Surrogate-model predictions

ML-predicted r2SCAN+rVV10 predicts that Li₂O (111) grown on SrGa₂Te₄ (010) has an ideal work of separation (W_sep) of 0.39 J/m2.

ML-predicted r2SCAN+rVV10 gives HfC (100) grown on PrPt₂ (111) an ideal work of separation (W_sep) of 2.46 J/m2.

ML-predicted r2SCAN+rVV10 gives SrTiN₂ (001) grown on YPtSb (110) an ideal work of separation (W_sep) of 0.87 J/m2.

ML-predicted r2SCAN+rVV10 gives R-3c Ti2O3(0001) on P63/mmc ZrNi3(10-10) an ideal work of separation (W_sep) of 2.89 J/m2.

ML-predicted r2SCAN+rVV10 predicts that TiC (100) grown on Rb₂O (100) (remark: this method failed a lab check: work of separation) has an ideal work of separation (W_sep) of 0.38 J/m2.

ML-predicted r2SCAN+rVV10 gives Cu₂O (110) grown on PdP₂O₆ (010) an ideal work of separation (W_sep) of 1.12 J/m2.

ML-predicted r2SCAN+rVV10 gives Cu₁₅Si₄ (110) grown on Rb₂O (110) (remark: this method failed a lab check: work of separation) an ideal work of separation (W_sep) of 1.48 J/m2.

ML-predicted r2SCAN+rVV10 gives CuPd (110) on a Ta-terminated TaN (101̄1) (tungsten carbide type) substrate (remark: this method has passed no lab check, and failed one on pairs that react) a separation work of 4.22 J/m2.